# Machine-learning estimates for real and hypothetical materials (not simulated directly)

Formula	Space group	Functional	Density of states effective mass of holes [m_0]
RaGeN2	Cmce	ML-r2SCAN meta-GGA	2.64
Na3Li3GaBS3O3	Cm	ML-r2SCAN+rVV10	3.08